Surrogate-model predictions

formula	symmetry	system	theory	remark	result
ZnO	P63mc	N migration by the interstitial mechanism, wurtzite, charge +3	ML-estimated r2SCAN meta-GGA	-	migration barrier 1.55 eV
ferroelectric orthorhombic HfO2	-	nearest-neighbor Ni_i–In_Hf pair	ML-predicted HSE06 hybrid DFT	-	binding energy (positive if they attract) (In_Hf(-1) + Ni_i(+2) → In_Hf–Ni_i(+1)) 0.67 eV
zinc-blende GaAs	-	diffusion of Ga-site Fe via Ga vacancies, -3 charge state	ML-r2SCAN meta-GGA	-	migration barrier 1.97 eV
bixbyite Y2O3	-	diffusion of O-site As via O vacancies, -1 charge state	ML-estimated HSE06 hybrid DFT	-	migration barrier 2.71 eV
2H-MoS2	-	nearest-neighbor Na_i–Mn_i pair	ML-HSE06 hybrid DFT	-	binding energy (positive if they attract) (Mn_i(+2) + Na_i(+1) → Mn_i–Na_i(+3)) -0.68 eV
ZrO2	P42/nmc	Ni migration by the interstitial mechanism, tetragonal, charge 0	ML-estimated r2SCAN meta-GGA	-	migration barrier 1.19 eV
monoclinic hafnium zirconium oxide HfZrO4	Pc	nearest-neighbor O_i–V_Zr pair, alloy in an ordered configuration	estimated HSE06 hybrid DFT	-	binding energy (positive if they attract) (v_Zr(0) + O_i(+2) → v_Zr–O_i(+2)) 2.4 eV
alpha-quartz SiO2	P3221	nearest-neighbor N_i–Nb_Si pair	ML-predicted HSE06 hybrid DFT	-	binding energy (positive if they attract) (Nb_Si(+1) + N_i(0) → Nb_Si–N_i(+1)) 0.79 eV
zinc-blende AlAs	-	Co interstitial migration, +1 charge state	surrogate r2SCAN meta-GGA	-	migration barrier 0.58 eV
BN	F-43m	Zr on B's site next to interstitial F	surrogate HSE06 hybrid DFT	-	binding energy (positive if they attract) (Zr_B(+1) + F_i(+1) → Zr_B–F_i(+2)) 0.48 eV
zinc-blende InP	-	nearest-neighbor N_i–Si_In pair	estimated HSE06 hybrid DFT	shallow levels aren't counted	transition level above valence band (+1/0) 0.4 eV
zinc-blende GaSb	F-43m	nearest-neighbor K_i–H_i pair	estimated HSE06 hybrid DFT	-	binding energy (positive if they attract) (H_i(+1) + K_i(+1) → H_i–K_i(+2)) -0.05 eV
bixbyite In2O3	-	diffusion of O-site Te via O vacancies, +2 charge state	ML-predicted r2SCAN meta-GGA	-	migration barrier 2.39 eV
diamond cubic Si	Fd-3m	interstitial Mn next to interstitial Mn	ML-HSE06 hybrid DFT	-	binding energy (positive if they attract) (Mn_i(0) + Mn_i(+1) → Mn_i–Mn_i(+1)) 1.04 eV
monoclinic Ga2O3	-	nearest-neighbor N_i–Ca_Ga pair	ML-estimated HSE06 hybrid DFT	-	binding energy (positive if they attract) (Ca_Ga(-1) + N_i(-1) → Ca_Ga–N_i(-2)) -0.1 eV
4H-SiC	-	nearest-neighbor Cr_i–F_C pair	ML-predicted HSE06 hybrid DFT	shallow levels aren't counted	transition level above valence band (+2/+1) 1.36 eV